Approximate values from a learned model for real and hypothetical materials.

ML-DFT (r2SCAN) predicts that amorphous silica covered by Ti₃Pt (remark: a learned potential made the glass) has an unrelaxed work of separation of 2.79 J/m².